Machine-learning estimates, not calculations

| formula | theory | remark | result |
|---|---|---|---|
| film of B2 HoRh(110) on orthorhombic Ag<sub>2</sub>SO<sub>4</sub>(011) | ML-predicted r2SCAN+rVV10 | this method failed a lab check: work of separation | work per unit area to separate the interface into two free surfaces 2.5 J/m2 |
| film of CsCl-type TbZn(110) on cubic Mo<sub>3</sub>Ge(100) | ML-predicted r2SCAN+rVV10 | - | work per unit area to separate the interface into two free surfaces 3.4 J/m2 |
| film of orthorhombic Pd<sub>3</sub>S(001) on hexagonal ZrB<sub>2</sub>(0001) | ML-predicted r2SCAN+rVV10 | - | work per unit area to separate the interface into two free surfaces 4.5 J/m2 |
| film of orthorhombic ScGe<sub>2</sub>(010) on hexagonal NbN(10-10) | ML-predicted r2SCAN+rVV10 | - | work per unit area to separate the interface into two free surfaces 2.3 J/m2 |
| film of cubic VN(100) on cubic TaN(100) | ML-predicted r2SCAN+rVV10 | - | work per unit area to separate the interface into two free surfaces 1.9 J/m2 |
| film of fcc Pd(111) on orthorhombic LaGaO<sub>3</sub>(110) | ML-predicted r2SCAN+rVV10 | this method failed a lab check: work of separation | work per unit area to separate the interface into two free surfaces 1.2 J/m2 |
| Pm-3m YAg(110) on P6/mmm NbB2(10-11) | ML-predicted r2SCAN+rVV10 | - | work per unit area to separate the interface into two free surfaces 2.8 J/m2 |
| film of tetragonal Rb<sub>2</sub>HgO<sub>2</sub>(001) on monoclinic Sc<sub>2</sub>Si<sub>2</sub>O<sub>7</sub>(010) | ML-predicted r2SCAN+rVV10 | - | work per unit area to separate the interface into two free surfaces 1 J/m2 |
| film of orthorhombic Ca<sub>2</sub>SnO<sub>4</sub>(101) on cubic Si(110) | ML-predicted r2SCAN+rVV10 | - | work per unit area to separate the interface into two free surfaces 1.6 J/m2 |
| film of hexagonal Re(10-10) on InSe(0001) (P6<sub>3</sub>/mmc) | ML-predicted r2SCAN+rVV10 | this method failed a lab check: work of separation | work per unit area to separate the interface into two free surfaces 1.6 J/m2 |
| film of hexagonal NbN(10-10) on tetragonal CaO<sub>2</sub>(001) | ML-predicted r2SCAN+rVV10 | this method failed a lab check: work of separation | work per unit area to separate the interface into two free surfaces 0.7 J/m2 |
| Fm-3m HfN(100) on Pm-3m Sc3InN(100) | ML-predicted r2SCAN+rVV10 | - | work per unit area to separate the interface into two free surfaces 3.7 J/m2 |
| film of orthorhombic ThSe<sub>2</sub>(001) on antifluorite Li<sub>2</sub>O(111) | ML-predicted r2SCAN+rVV10 | - | work per unit area to separate the interface into two free surfaces 0.8 J/m2 |
| film of monoclinic Pd<sub>7</sub>Se<sub>2</sub>(001) on cubic YMg(110) | ML-predicted r2SCAN+rVV10 | - | work per unit area to separate the interface into two free surfaces 3.6 J/m2 |
| film of orthorhombic V<sub>2</sub>MoO<sub>8</sub>(010) on rhombohedral Al<sub>2</sub>O<sub>3</sub>(01-12) | ML-predicted r2SCAN+rVV10 | - | work per unit area to separate the interface into two free surfaces 1.1 J/m2 |
| film of C15 YNi<sub>2</sub>(110) on SiO<sub>2</sub>(100) (P4<sub>1</sub>2<sub>1</sub>2) | ML-predicted r2SCAN+rVV10 | this method failed a lab check: work of separation | work per unit area to separate the interface into two free surfaces 3.9 J/m2 |
| film of bcc Ta(110) on cubic LaRh<sub>2</sub>(111) | ML-predicted r2SCAN+rVV10 | - | work per unit area to separate the interface into two free surfaces 3.3 J/m2 |
| film of cubic Rb<sub>2</sub>Se(110) on cubic InSb(110) | ML-predicted r2SCAN+rVV10 | - | work per unit area to separate the interface into two free surfaces 0.5 J/m2 |
| film of tetragonal Nb<sub>4</sub>O<sub>5</sub>(100) on cubic CsBr(110) | ML-predicted r2SCAN+rVV10 | this method failed a lab check: work of separation | work per unit area to separate the interface into two free surfaces 0.8 J/m2 |
| tungsten carbide-structured MoC(10−11) with a Ni(001) overlayer | ML-predicted r2SCAN+rVV10 | this method has passed no lab check, and failed one on pairs that react | reversible work per unit area to separate the interface into two free surfaces 4.3 J/m2 |
| Pm-3m Sc3InN(111) on Fm-3m Ag(111) | ML-predicted r2SCAN+rVV10 | - | work per unit area to separate the interface into two free surfaces 2.4 J/m2 |
| film of fcc Co(111) on α2-Ti<sub>3</sub>Al(10-10) | ML-predicted r2SCAN+rVV10 | - | work per unit area to separate the interface into two free surfaces 4.5 J/m2 |
| fluorite-structured CeO<sub>2</sub>(111) with an Au(001) overlayer | ML-predicted r2SCAN+rVV10 | this method failed a lab check: a work of adhesion's change between two substrates | reversible work per unit area to separate the interface into two free surfaces 0.8 J/m2 |
| film of bcc Na(100) on tetragonal Ti<sub>5</sub>Se<sub>4</sub>(110) | ML-predicted r2SCAN+rVV10 | - | work per unit area to separate the interface into two free surfaces 0.6 J/m2 |
| film of monoclinic Nb<sub>2</sub>Se(001) on fcc Rh(111) | ML-predicted r2SCAN+rVV10 | - | work per unit area to separate the interface into two free surfaces 2.6 J/m2 |
| film of trigonal BaMg<sub>2</sub>Sb<sub>2</sub>(0001) on rhombohedral Ga<sub>2</sub>O<sub>3</sub>(0001) | ML-predicted r2SCAN+rVV10 | - | work per unit area to separate the interface into two free surfaces 2.4 J/m2 |
| tugarinovite-structured MoO<sub>2</sub>(010) with a La(111) overlayer | ML-predicted r2SCAN+rVV10 | this method has passed no lab check, and failed one on pairs that react | reversible work per unit area to separate the interface into two free surfaces 3.2 J/m2 |
| film of cubic RuAl(110) on cubic YSe(100) | ML-predicted r2SCAN+rVV10 | - | work per unit area to separate the interface into two free surfaces 2.2 J/m2 |
| film of monoclinic TaSe<sub>3</sub>(10-2) on fcc Co(110) | ML-predicted r2SCAN+rVV10 | - | work per unit area to separate the interface into two free surfaces 2.1 J/m2 |
| film of TaN(10-11) (P-6m2) on monoclinic Ga<sub>4</sub>GeO<sub>8</sub>(001) | ML-predicted r2SCAN+rVV10 | this method failed a lab check: work of separation | work per unit area to separate the interface into two free surfaces 3.4 J/m2 |
| I4/mcm Ta2B(001) on Fm-3m VN(100) | ML-predicted r2SCAN+rVV10 | - | work per unit area to separate the interface into two free surfaces 4.1 J/m2 |
| film of cubic ZrRu(100) on fcc Ag(111) | ML-predicted r2SCAN+rVV10 | - | work per unit area to separate the interface into two free surfaces 2.8 J/m2 |